Machine-learning estimates for known or invented materials (not simulated directly).

SrMg2As2(0001)/YF3(101) interface by ML-r2SCAN+rVV10 with HSE06 band edges -> conduction band offset (film relative to the substrate) -1.53 eV
Cu2CdSiTe4(001)/cubic LaAlO3(110) interface by ML-r2SCAN+rVV10 with HSE06 band edges -> conduction band offset (film relative to the substrate) -0.71 eV
CoAsS(120)/CuGaSe2(101) interface by ML-r2SCAN+rVV10 with HSE06 band edges -> conduction band offset (film relative to the substrate) 0.13 eV
Si3Ge(112) [diamond structure (110)]/B(01-12) interface, fit 2 by ML-r2SCAN+rVV10 with HSE06 band edges -> conduction band offset (film relative to the substrate) -1.03 eV
P63mc BeO(0001)A on Fd-3m CoAl2O4(111) by ML-r2SCAN+rVV10 with HSE06 band edges -> conduction band offset (film relative to the substrate) 2.32 eV
BaMg2P2(0001)/Bi2Te3(0001) interface by ML-r2SCAN+rVV10 with HSE06 band edges -> conduction band offset (film relative to the substrate) 2.18 eV
Pm-3m CsCl(100) on R-3c LaAlO3(01-12) by ML-r2SCAN+rVV10 with HSE06 band edges -> conduction band offset (film relative to the substrate) -0.57 eV
Fm-3m Na2O(111) on F-43m ScPdSb(110) by ML-r2SCAN+rVV10 with HSE06 band edges -> conduction band offset (film relative to the substrate) 0.63 eV
Ba2OTe(001)/MgF2(110) interface by ML-r2SCAN+rVV10 with HSE06 band edges -> conduction band offset (film relative to the substrate) -1.08 eV
cubic CdSe(110)/6H SiC(0001)B interface by ML-r2SCAN+rVV10 with HSE06 band edges -> conduction band offset (film relative to the substrate) -1.39 eV
Rb3AuO(110)/Y6WO12(01-12) interface by ML-r2SCAN+rVV10 with HSE06 band edges -> conduction band offset (film relative to the substrate) -1.42 eV
NaCl(100)/Si(100) interface, fit 3 by ML-r2SCAN+rVV10 with HSE06 band edges -> conduction band offset (film relative to the substrate) 1.83 eV
F-43m InP(100) on I-42d CuGaS2(101) by ML-r2SCAN+rVV10 with HSE06 band edges -> conduction band offset (film relative to the substrate) -0.66 eV
Na2S(110)/La2Si2O7(011) interface by ML-r2SCAN+rVV10 with HSE06 band edges -> conduction band offset (film relative to the substrate) -1.93 eV
Pm-3m CsBr(100) on P4/nmm TmOI(001) by ML-r2SCAN+rVV10 with HSE06 band edges (remark: 4f levels left out) -> conduction band offset (film relative to the substrate) 1.39 eV
CaO(100)/SnSe(010) (Cmcm) interface, fit 2 by ML-r2SCAN+rVV10 with HSE06 band edges -> conduction band offset (film relative to the substrate) 2.91 eV
MgSiN2(010)/rhombohedral MoS2(0001) interface by ML-r2SCAN+rVV10 with HSE06 band edges -> conduction band offset (film relative to the substrate) 3.40 eV
ZrS3(001)/tetragonal BaTiO3(110) interface by ML-r2SCAN+rVV10 with HSE06 band edges -> conduction band offset (film relative to the substrate) -1.13 eV
Cu3TaS4(110)/trigonal Si3N4(10-10) interface by ML-r2SCAN+rVV10 with HSE06 band edges -> conduction band offset (film relative to the substrate) -2.76 eV
rhombohedral Ga2O3(01-12)/Cs2PtCl6(110) interface, fit 2 by ML-r2SCAN+rVV10 with HSE06 band edges -> conduction band offset (film relative to the substrate) 1.56 eV
SrIn2O4(001)/CuInSe2(101) interface by ML-r2SCAN+rVV10 with HSE06 band edges -> conduction band offset (film relative to the substrate) 0.59 eV
triclinic HfZrO4(001) [baddeleyite (001)]/SrZnF4(001) interface by ML-r2SCAN+rVV10 with HSE06 band edges -> conduction band offset (film relative to the substrate) -0.07 eV
R-3m B(01-12) on P63mc ZnO(0001)A by ML-r2SCAN+rVV10 with HSE06 band edges -> conduction band offset (film relative to the substrate) 1.98 eV
Cu2ZnGeTe4(001)/BaMg2P2(0001) interface by ML-r2SCAN+rVV10 with HSE06 band edges -> conduction band offset (film relative to the substrate) -0.80 eV
NaHoS2(10-14)/NbFeSb(100) interface by ML-r2SCAN+rVV10 with HSE06 band edges (remark: 4f levels left out) -> conduction band offset (film relative to the substrate) -0.04 eV
NiSi3P4(102)/SrAu2O4(110) interface by ML-r2SCAN+rVV10 with HSE06 band edges -> conduction band offset (film relative to the substrate) -0.46 eV
t-ZrO2(100)/GeF2(011) interface by ML-r2SCAN+rVV10 with HSE06 band edges -> conduction band offset (film relative to the substrate) -0.49 eV
MgI2(0001)/Bi2Te2S(0001) interface by ML-r2SCAN+rVV10 with HSE06 band edges -> conduction band offset (film relative to the substrate) 2.45 eV
CaGeN2(110)/SrAu2O4(100) interface by ML-r2SCAN+rVV10 with HSE06 band edges -> conduction band offset (film relative to the substrate) 1.78 eV
LaAsTe(101)/BaSnO3(100) interface, fit 3 by ML-r2SCAN+rVV10 with HSE06 band edges -> conduction band offset (film relative to the substrate) 0.95 eV
ZnTe(110)/LaYO3(110) interface by ML-r2SCAN+rVV10 with HSE06 band edges -> conduction band offset (film relative to the substrate) -2.24 eV
SnSe2(0001)/TlI(010) interface, fit 2 by ML-r2SCAN+rVV10 with HSE06 band edges -> conduction band offset (film relative to the substrate) -1.95 eV